Machine-learning estimates, not calculations

{"formula": "α-Al2O3", "sg": "R-3c", "case": "C at a site normally held by Al as a nearest neighbour of P on the Al sublattice", "xc": "ML-predicted HSE06", "remark": "shallow levels aren't counted", "-3/-5 thermodynamic level (from VBM) [eV]": 6.71}